According to ML-DFT (r2SCAN), CuZnAuSiTeSe₂S (space group P2₁, monoclinic) (at T = 300 K) has an isotope-pure lattice thermal conductivity (LTC) of 0.77 W/m-K. According to ML-r²SCAN+rVV10, CuNiBiS₃ (space group P2₁2₁2₁, orthorhombic) has a direction-averaged phonon thermal conductivity of the isotopically pure crystal at room temperature from the Boltzmann transport equation with r2SCAN of 2.42 W/m-K. According to ML-DFT (r2SCAN), SrPtGe₂O₇ (space group C2, monoclinic) (at T = 300 K) has an isotope-pure lattice thermal conductivity (LTC) of 4.6 W/m-K. According to ML-r²SCAN+rVV10, Y₂SiI₂ (space group R-3m, rhombohedral) (at T = 300 K) has an isotope-pure lattice thermal conductivity (LTC) of 5.6 W/m-K. According to ML-r²SCAN+rVV10, Al₄SnAs₂Se (space group I-42m, tetragonal) has a direction-averaged phonon thermal conductivity of the isotopically pure crystal at room temperature from the Boltzmann transport equation with r2SCAN of 30.0 W/m-K. At the ML-r²SCAN+rVV10 level, La₃AlSnGe₃S₁₂ (space group P4/mmm, tetragonal) shows a direction-averaged phonon thermal conductivity of the isotopically pure crystal at room temperature from the Boltzmann transport equation with r2SCAN of 0.84 W/m-K. At the ML-DFT (r2SCAN) level, Sr₂LaPaAs₄ (space group P2/m, monoclinic) (at T = 300 K) shows an isotope-pure lattice thermal conductivity (LTC) of 6.0 W/m-K. According to ML-DFT (r2SCAN), TaFeSb (space group F-43m, cubic) has a direction-averaged phonon thermal conductivity of the isotopically pure crystal at room temperature from the Boltzmann transport equation with r2SCAN of 30.8 W/m-K.